# Approximate values from a learned model for known or invented materials

amorphous Si66Al18La16 oxide by ML-HSE06 (remark: a learned potential made the glass) -> predicted electronic gap counting tail states 5.73 eV
amorphous Si<sub>0.5</sub>Al<sub>0.34</sub>La<sub>0.16</sub>O<sub>x</sub>N<sub>y</sub> (N/(N+O) = 0.36) by ML-r2SCAN (remark: a learned potential made the glass) -> predicted electronic gap counting tail states 3.18 eV
amorphous Si<sub>0.61</sub>Sc<sub>0.3</sub>Ti<sub>0.09</sub>O<sub>1.85</sub> by ML-r2SCAN (remark: a learned potential made the glass) -> predicted electronic gap counting tail states 3.48 eV
amorphous As<sub>14</sub>S<sub>28</sub>Se<sub>16</sub>Te<sub>42</sub> by ML-r2SCAN+D3 (remark: a learned potential made the glass) -> predicted bandgap without tail states 1.19 eV
amorphous S<sub>59</sub>Si<sub>41</sub> by ML-r2SCAN+D3 (remark: a learned potential made the glass) -> predicted bandgap without tail states 2.72 eV
amorphous As<sub>32</sub>Se<sub>32</sub>Si<sub>11</sub>Te<sub>25</sub> by ML-r2SCAN+D3 (remark: a learned potential made the glass) -> predicted bandgap without tail states 1.44 eV
amorphous Ge<sub>20</sub>S<sub>74</sub>Si<sub>6</sub> by ML-r2SCAN+D3 (remark: a learned potential made the glass) -> predicted bandgap without tail states 2.49 eV
amorphous Si27Sb16Se57 by ML-r2SCAN+D3 (remark: a learned potential made the glass) -> predicted bandgap without tail states 1.88 eV
amorphous S<sub>41</sub>Sb<sub>12</sub>Se<sub>18</sub>Si<sub>29</sub> by ML-HSE06 (remark: a learned potential made the glass) -> predicted bandgap without tail states 2.77 eV
amorphous Sr45Si34Ti21 oxide by ML-HSE06 (remark: a learned potential made the glass) -> predicted electronic gap counting tail states 4.80 eV
amorphous Sb<sub>22</sub>Se<sub>61</sub>Te<sub>17</sub> by ML-r2SCAN+D3 (remark: a learned potential made the glass) -> predicted bandgap without tail states 0.98 eV
amorphous Al<sub>0.74</sub>La<sub>0.16</sub>Ta<sub>0.1</sub>O<sub>1.6</sub> by ML-r2SCAN (remark: a learned potential made the glass) -> predicted electronic gap counting tail states 4.10 eV
amorphous Si71Ta15Al14 oxynitride with 27% N by ML-r2SCAN (remark: a learned potential made the glass) -> predicted electronic gap counting tail states 2.66 eV
amorphous Si<sub>0.67</sub>Sc<sub>0.33</sub>O<sub>1.835</sub> by ML-HSE06 (remark: a learned potential made the glass) -> predicted electronic gap counting tail states 5.62 eV
amorphous Ca62Si27Ti11 oxynitride with 8% N by ML-r2SCAN (remark: a learned potential made the glass) -> predicted electronic gap counting tail states 3.22 eV
amorphous Si<sub>0.72</sub>Ti<sub>0.23</sub>Sc<sub>0.05</sub>O<sub>1.975</sub> by ML-HSE06 (remark: a learned potential made the glass) -> predicted electronic gap counting tail states 4.83 eV
amorphous silicon titanium oxide (Ti/(Si+Ti) = 0.04) by ML-HSE06 (remark: a learned potential made the glass) -> predicted electronic gap counting tail states 5.76 eV
amorphous Ga<sub>0.54</sub>La<sub>0.33</sub>Al<sub>0.13</sub>O<sub>1.5</sub> by ML-HSE06 (remark: a learned potential made the glass) -> predicted electronic gap counting tail states 4.74 eV
amorphous Al<sub>0.53</sub>Si<sub>0.41</sub>Ti<sub>0.06</sub>O<sub>1.735</sub> by ML-r2SCAN (remark: a learned potential made the glass) -> predicted electronic gap counting tail states 3.25 eV
amorphous S<sub>0.75</sub>Sb<sub>0.25</sub> by ML-HSE06 (remark: a learned potential made the glass) -> predicted bandgap without tail states 1.96 eV
amorphous Ge<sub>0.56</sub>Mg<sub>0.25</sub>Y<sub>0.19</sub>O<sub>1.655</sub> by ML-r2SCAN (remark: a learned potential made the glass) -> predicted electronic gap counting tail states 3.73 eV
amorphous Si<sub>0.48</sub>La<sub>0.28</sub>Al<sub>0.24</sub>O<sub>1.74</sub> by ML-HSE06 (remark: a learned potential made the glass) -> predicted electronic gap counting tail states 5.69 eV
amorphous Mg67Al33 oxide by ML-HSE06 (remark: a learned potential made the glass) -> predicted electronic gap counting tail states 4.53 eV
amorphous Ga<sub>0.91</sub>Ti<sub>0.09</sub>O<sub>x</sub>N<sub>y</sub> (N/(N+O) = 0.22) by ML-r2SCAN (remark: a learned potential made the glass) -> predicted electronic gap counting tail states 2.50 eV
amorphous La<sub>0.73</sub>Te<sub>0.27</sub>O<sub>x</sub>N<sub>y</sub> (N/(N+O) = 0.39) by ML-HSE06 (remark: a learned potential made the glass) -> predicted electronic gap counting tail states 2.97 eV
amorphous Ga13Ge6Te81 by ML-r2SCAN+D3 (remark: a learned potential made the glass) -> predicted bandgap without tail states 0.91 eV
amorphous Si<sub>0.8</sub>Ta<sub>0.2</sub>O<sub>x</sub>N<sub>y</sub> (N/(N+O) = 0.12) by ML-r2SCAN (remark: a learned potential made the glass) -> predicted electronic gap counting tail states 2.88 eV
amorphous S<sub>0.5</sub>Ge<sub>0.25</sub>Si<sub>0.25</sub> by ML-HSE06 (remark: a learned potential made the glass) -> predicted bandgap without tail states 2.40 eV
amorphous Ta<sub>0.64</sub>Si<sub>0.25</sub>Al<sub>0.11</sub>O<sub>x</sub>N<sub>y</sub> (N/(N+O) = 0.38) by ML-HSE06 (remark: a learned potential made the glass) -> predicted electronic gap counting tail states 3.24 eV
amorphous Si<sub>0.79</sub>Ta<sub>0.21</sub>O<sub>x</sub>N<sub>y</sub> (N/(N+O) = 0.19) by ML-HSE06 (remark: a learned potential made the glass) -> predicted electronic gap counting tail states 3.60 eV
amorphous As55Mg45 oxynitride with 18% N by ML-r2SCAN (remark: a learned potential made the glass) -> predicted electronic gap counting tail states 2.88 eV
amorphous Sb<sub>4</sub>Se<sub>89</sub>Si<sub>7</sub> by ML-HSE06 (remark: a learned potential made the glass) -> predicted bandgap without tail states 2.17 eV